Machine-learning estimates, not calculations

formula; theory; remark; ideal work of separation [J/m2]
bismuth dioxide (100) (C2/c) covered by potassium telluride (111) (Fm-3m); ML-r²SCAN+rVV10; -; 0.98
Al5C3N(0001) (P63/mmc) covered by technetium(0001) (P63/mmc); ML-r²SCAN+rVV10; this method failed a lab check: work of separation; 2.15
potassium hexachlorostannate (111) (Fm-3m) covered by strontium yttrium oxide (100) (Pnma); ML-r²SCAN+rVV10; -; 0.41
P63/mmc CuS(0001) on P-3m1 Co2AlSi2(01-11); ML-r²SCAN+rVV10; -; 1.57
iridium(100) (Fm-3m) covered by niobium-tin(100) (Pm-3n); ML-r²SCAN+rVV10; -; 5.76
cesium azide (112) (I4/mcm) covered by niobium monoxide (100) (Pm-3m); ML-r²SCAN+rVV10; this method failed a lab check: work of separation; 1.18
Fm-3m Co2FeAl(111) on P63/mcm Hf5Ge3(0001); ML-r²SCAN+rVV10; -; 4.32
Pmmn Cu3Al(100) on Pm-3m Ni3Ge(110); ML-r²SCAN+rVV10; -; 3.84
Ge2As2Te5(0001) (P-3m1) covered by VTc(111) (Pm-3m); ML-r²SCAN+rVV10; this method failed a lab check: work of separation; 2.53
thallium(III) fluoride (010) (Pnma) covered by niobium phosphide (001) (I41md); ML-r²SCAN+rVV10; this method failed a lab check: work of separation; 6.38
magnesium fluoride (101) (P42/mnm) covered by Pt3Ge(101) (I4/mcm); ML-r²SCAN+rVV10; this method failed a lab check: work of separation; 0.6
ThIr5(0001) (P6/mmm) covered by PtSn2(110) (Fm-3m); ML-r²SCAN+rVV10; -; 3.28